Estimated by a model fitted to DFT

Be(i) carrying total charge +2 in AlAs (zinc-blende) was studied in ML-r2SCAN, where its long-range migration barrier equals 0.49 eV.
Zn on Ga's site next to interstitial Cu in wurtzite GaN was studied in ML-estimated HSE06 (remark: shallow levels aren't counted), where its ε(+1/0) above the valence band maximum equals 1.21 eV.
Within ML-predicted HSE06, a nearest-neighbor pair of titanium at a magnesium site and a carbon atom occupying an oxygen site in rock-salt MgO is found to have a binding energy for C_O(+4) + Ti_Mg(+2) → C_O–Ti_Mg(+6) of -2.58 eV.
Within ML-estimated HSE06, F substituting for Si next to Ga in place of one Si atom in diamond cubic Si is found to have an energy released by the reaction F_Si(+2) + Ga_Si(-1) → F_Si–Ga_Si(+1) of 1.76 eV.
A single H interstitial and Y on the In sublattice side by side in zinc-blende InP (space group F-43m) was studied in ML-HSE06, where its complex binding energy, Y_In(0) + H_i(-1) → Y_In–H_i(-1) equals 0.26 eV.
The nearest-neighbour pair of substitutional Si on the Hf site and a single O interstitial in HfZrO4 (space group Pc) (an ordered alloy) was studied in ML-HSE06, where its neutral complex dissociation energy equals 0.92 eV.
Within surrogate HSE06, S atom at an interstitial site carrying total charge -2 in ZrSiO4 (zircon-type) is found to have a migration barrier of 0.36 eV.
Within estimated HSE06, a nearest-neighbor pair of a K_i interstitial and a Si_Zn substitution in wurtzite ZnO (space group P63mc) is found to have a fixed-charge binding energy for Si_Zn(+2) + K_i(+1) → Si_Zn–K_i(+3) of -1.01 eV.
Within estimated HSE06, Mg on Ge's site next to Nb on Ge's site in α-quartz GeO2 (space group P3121) is found to have a binding energy (positive if they attract) (Mg_Ge(-1) + Nb_Ge(+1) → Mg_Ge–Nb_Ge(0)) of 1.42 eV.
Vacancy-assisted S on Pt sites (with V_Pt) in Pt (space group Fm-3m) (fcc) was studied in surrogate r2SCAN, where its migration barrier equals 0.91 eV.
Lu substituting for Ga and Mn at an interstitial site side by side in beta-Ga2O3 (space group C2/m) was studied in ML-estimated HSE06, where its binding energy (positive if they attract) (Lu_Ga(0) + Mn_i(+1) → Lu_Ga–Mn_i(+1)) equals 0.08 eV.
Within surrogate HSE06, a vacancy of As next to interstitial F in CuAu-type InGaAs2 (an ordered alloy) is found to have a binding energy at E_F = the conduction band's bottom of 1.29 eV.
The Mo_W-Na_i pair in 2H-WS2 (space group P63/mmc) was studied in surrogate HSE06, where its binding energy of the +1 complex equals -0.1 eV.
Within ML-predicted HSE06, interstitial K next to interstitial N in polar orthorhombic HfO2 (remark: shallow levels aren't counted) is found to have a transition level above valence band (+4/+3) of 1.1 eV.
Within estimated r2SCAN, Sn_Si + V_Si complex in NiSi (orthorhombic) is found to have a kinetic barrier to long-range diffusion of 1.85 eV.
Interstitial P atoms carrying total charge +1 in germanium was studied in estimated r2SCAN, where its migration barrier equals 0.56 eV.
Within estimated HSE06, a complex of Al replacing a Ga atom and substitutional Mo on the Ga sublattice in zinc-blende GaAs is found to have a charge-neutral pair binding energy of 0.04 eV.
Within ML-predicted r2SCAN, vacancy-mediated Se_Ag (V_Ag partner) in fcc Ag is found to have a migration enthalpy of 0.56 eV.
Within ML-estimated HSE06, interstitial Fe atoms [+3] in β-Si3N4 is found to have a rate-limiting migration barrier of 0.39 eV.
Within ML-estimated HSE06, S at a site normally held by Te immediately neighbouring the Co_i defect in zinc-blende ZnTe (remark: shallow levels aren't counted) is found to have a charge transition level (0/-1) below the conduction band minimum of 0.13 eV.
A complex of one C atom in place of a host N atom and the Sn-on-Al substitution at nearest-neighbour separation in wurtzite AlN was studied in ML-HSE06, where its binding energy (positive if they attract) (between neutral defects) equals 4.42 eV.
Within surrogate HSE06, the Be_Si-Sr_Si pair in α-quartz SiO2 is found to have a binding energy for E_F pinned at the valence band's top of 2.9 eV.
Si on C's site next to Sn on C's site in diamond was studied in ML-HSE06, where its energy lowering upon pairing, Si_C(0) + Sn_C(0) → Si_C–Sn_C(0) equals -3.18 eV.
Aluminum replacing a boron atom paired with strontium at a boron site in BN (space group F-43m) was studied in ML-predicted HSE06 (remark: shallow levels aren't counted), where its transition level for 0/-1 relative to the VBM equals 1.96 eV.
Hf replacing a Zn atom paired with a Ni atom at an interstitial site in zinc-blende ZnS (space group F-43m) was studied in surrogate HSE06, where its neutral-state association energy equals 0.41 eV.
Within ML-predicted r2SCAN, the Mn_Si–V_Si complex, q = -2 in SiC (space group P63mc) (4H) is found to have a long-range migration barrier of 3.35 eV.
Ga substituting for Ti paired with an interstitial Cl atom at nearest-neighbour distance in rutile (TiO2) was studied in ML-estimated HSE06, where its reaction energy gain for Ga_Ti(-1) + Cl_i(0) → Ga_Ti–Cl_i(-1) equals 0.27 eV.
Within ML-estimated HSE06, K occupying one Y site paired with one W atom in place of a host Y atom at nearest-neighbour distance in cubic Y2O3 (space group Ia-3) (remark: shallow levels aren't counted) is found to have a ε(0/-1) referenced to the valence band edge of 3.5 eV.
C on the Si sublattice in the first coordination shell of the Ge interstitial in zinc-blende SiGe (an ordered alloy) was studied in estimated HSE06, where its binding energy of the complex formed via C_Si(0) + Ge_i(0) → C_Si–Ge_i(0) equals 1.02 eV.
Within ML-predicted HSE06, the Ca_Si-Se_N pair in Si2N2O (space group Cmc21) is found to have a pair binding energy at total charge -3 of -0.4 eV.
Mn occupying one Sr site directly beside a single La atom replacing Ti in tetragonal SrTiO3 (space group I4/mcm) was studied in ML-predicted HSE06 (remark: shallow levels aren't counted), where its +2/+1 level, VBM-referenced equals 0.61 eV.
Within ML-predicted r2SCAN, the Fe_Y-V_Y pair [-4] in rhombohedral YOF is found to have a hopping barrier for long-range diffusion of 2.82 eV.